AlxGa1−xAs (x = 0.8125)–In0.5Al0.3125Ga0.1875P heterointerface, (110) orientation, at the in-plane lattice constant of Ge by ML-HSE06 with spin–orbit coupling (remark: this method failed a lab check) -> VBM of Al0.8125Ga0.1875As relative to In0.5Al0.3125Ga0.1875P 0.21 eV
In0.875Al0.0625Ga0.0625P–In0.125Al0.875As0.9375Sb0.0625 heterointerface, (110) orientation, at the in-plane lattice constant of Ge by ML-HSE06 with spin–orbit coupling (remark: this method failed a lab check) -> VBM of In0.875Al0.0625Ga0.0625P relative to In0.125Al0.875As0.9375Sb0.0625 -0.08 eV
InxAl1−xP (x = 0.125)–In0.125Al0.25Ga0.625P heterointerface, (001) orientation, at the in-plane lattice constant of InP by ML-HSE06 with spin–orbit coupling (remark: this method failed a lab check) -> VBM of In0.125Al0.875P relative to In0.125Al0.25Ga0.625P -0.33 eV
CdxZn1−xO (x = 0.0625)–In0.125Al0.5Ga0.375N heterointerface, (10−10) orientation, at the in-plane lattice constant of In0.125Al0.875N by ML-HSE06 with spin–orbit coupling (remark: this method failed a lab check) -> VBM of Cd0.0625Zn0.9375O relative to In0.125Al0.5Ga0.375N 0.33 eV
InSb/GaAs0.6875Sb0.3125 on InAs0.5625P0.4375(001) by ML-HSE06 with spin–orbit coupling (remark: this method failed a lab check) -> VBM of InSb relative to GaAs0.6875Sb0.3125 0.60 eV
Si0.46875Ge0.4375Sn0.09375–AlAs heterointerface, (001) orientation, at the in-plane lattice constant of Si0.59Ge0.41 by ML-HSE06 with spin–orbit coupling (remark: this method failed a lab check) -> VBM of Si0.46875Ge0.4375Sn0.09375 relative to AlAs 0.93 eV
In0.5Al0.5P/In0.5625Ga0.4375As0.375P0.625 on GaAs(001) by ML-HSE06 with spin–orbit coupling (remark: this method failed a lab check) -> VBM of In0.5Al0.5P relative to In0.5625Ga0.4375As0.375P0.625 -0.59 eV
Si–InxGa1−xP (x = 0.625) heterointerface, (001) orientation, at the in-plane lattice constant of In0.625Ga0.375P by ML-HSE06 with spin–orbit coupling (remark: this method failed a lab check) -> VBM of Si relative to In0.625Ga0.375P 0.32 eV